Estimated by a model fitted to DFT

Task: estimate the ML-r2SCAN+rVV10 result for a film of rhombohedral NaTmS2(10-14) on cubic CdTe(110).
Answer: work of separation 0.35 J/m²

Q: What does ML-r2SCAN+rVV10 give for Pb(111)/NiSi(111) (remark: this method has passed no lab check, and failed one on pairs that react)?
A: The work of separation is 1.53 J/m².